Surrogate-model predictions

Formula & Functional & Remark & Result \\
\hline
trigonal Ti$_{2}$O(01-11) on a rhombohedral Ti$_{2}$O$_{3}$(11-20) substrate & ML-estimated r²SCAN+rVV10 & - & work of separation per unit area 2.53 J/m² \\
zinc-blende AlSb(110) on a rhombohedral CsICl$_{2}$(01-12) substrate & ML-estimated r²SCAN+rVV10 & - & work of separation per unit area 0.71 J/m² \\
AlB2-type YSi$_{2}$(11-20) on a 413 MAX phase AlTi$_{4}$N$_{3}$(0001) substrate & ML-estimated r²SCAN+rVV10 & - & work of separation per unit area 3.33 J/m² \\
tetragonal HfSiS(001) on a cubic V$_{3}$Sb(111) substrate & ML-estimated r²SCAN+rVV10 & - & work of separation per unit area 1.82 J/m² \\
P4/nmm InBi(001) on I-42m V3S(110) & ML-estimated r²SCAN+rVV10 & - & work of separation per unit area 1.06 J/m² \\
cubic RhSi(111) on a tetragonal Bi$_{2}$O$_{2}$Te(112) substrate & ML-estimated r²SCAN+rVV10 & this method failed a lab check: work of separation & work of separation per unit area 1.68 J/m² \\
TaN(10-11) [P-6m2] on a cubic ZrRh$_{3}$(100) substrate & ML-estimated r²SCAN+rVV10 & - & work of separation per unit area 4.89 J/m² \\
pyrite-type PdSb$_{2}$(111) on a C15 NdPt$_{2}$(111) substrate & ML-estimated r²SCAN+rVV10 & - & work of separation per unit area 2.73 J/m² \\
Ni(111) on BaF2(110) (fluorite structure) & ML-estimated r²SCAN+rVV10 & this method failed a lab check: a work of adhesion's change between two substrates & interface separation energy 0.51 J/m² \\
Pb(001) on top of ReB$_{2}$(11−20) (rhenium diboride type) & ML-estimated r²SCAN+rVV10 & this method has passed no lab check, and failed one on pairs that react & interface separation energy 1.98 J/m² \\
hexagonal Mg(10-10) on a tetragonal AgTcO$_{4}$(101) substrate & ML-estimated r²SCAN+rVV10 & this method failed a lab check: work of separation & work of separation per unit area 2.84 J/m² \\
rhombohedral TlSbTe$_{2}$(0001) on a cubic BP(110) substrate & ML-estimated r²SCAN+rVV10 & - & work of separation per unit area 0.5 J/m² \\
cubic HfRu(100) on a cubic PbTe(100) substrate & ML-estimated r²SCAN+rVV10 & this method failed a lab check: work of separation & work of separation per unit area 2.49 J/m² \\
hexagonal TlInS$_{2}$(0001) on a tetragonal Ga$_{2}$Te$_{5}$(100) substrate & ML-estimated r²SCAN+rVV10 & - & work of separation per unit area 0.22 J/m² \\
Pm-3m MgAu(111) on Pm-3m KMgH3(110) & ML-estimated r²SCAN+rVV10 & this method failed a lab check: work of separation & work of separation per unit area 1.06 J/m² \\
orthorhombic Ir$_{2}$Si(001) on a cubic KZnF$_{3}$(100) substrate & ML-estimated r²SCAN+rVV10 & this method failed a lab check: work of separation & work of separation per unit area 0.82 J/m² \\
CsCl-type PrCd(100) on a tetragonal TiAl$_{3}$(101) substrate & ML-estimated r²SCAN+rVV10 & - & work of separation per unit area 2.6 J/m² \\
Cmc21 Si2N2O(100) on Pnma NdGaO3(110) & ML-estimated r²SCAN+rVV10 & - & work of separation per unit area 2.55 J/m² \\
orthorhombic Ru$_{5}$Si$_{3}$(010) on a rock-salt LiH(100) substrate & ML-estimated r²SCAN+rVV10 & this method failed a lab check: work of separation & work of separation per unit area 1.22 J/m² \\
Mg(0001) on top of Mo$_{5}$Si$_{3}$(101) (W5Si3 type) & ML-estimated r²SCAN+rVV10 & this method has passed no lab check, and failed one on pairs that react & interface separation energy 2.35 J/m² \\
orthorhombic VB(010) on a monoclinic MgGeO$_{3}$(110) substrate & ML-estimated r²SCAN+rVV10 & this method failed a lab check: work of separation & work of separation per unit area 1.99 J/m² \\
fcc Cu(110) on a skutterudite CoSb$_{3}$(110) substrate & ML-estimated r²SCAN+rVV10 & this method failed a lab check: work of separation & work of separation per unit area 2.24 J/m² \\
cubic Pd$_{3}$Sn(110) on a cubic AuZn(110) substrate & ML-estimated r²SCAN+rVV10 & - & work of separation per unit area 3.02 J/m² \\
P63/mmc Er(10-10) on P-62m TaN(10-10) & ML-estimated r²SCAN+rVV10 & - & work of separation per unit area 4.09 J/m² \\